| compound | method | remark | hole barrier from the first layer into the second [eV] |
|---|---|---|---|
| In$_{0.625}$Al$_{0.375}$P/GaAs heterojunction, (001) orientation, at the in-plane lattice constant of AlAs | ML-HSE06+SOC | this method failed a lab check | -0.63 |
| In0.0625Ga0.9375As0.875P0.125/AlSb on InP(110) | ML-HSE06+SOC | this method failed a lab check | -0.38 |
| InP/InAs0.875Sb0.125 on GaSb(001) | ML-HSE06+SOC | this method failed a lab check | -0.38 |
| In$_{0.625}$Al$_{0.0625}$Ga$_{0.3125}$As/Al$_{0.9375}$Ga$_{0.0625}$As heterojunction, (001) orientation, at the in-plane lattice constant of InP | ML-HSE06+SOC | this method failed a lab check | 0.35 |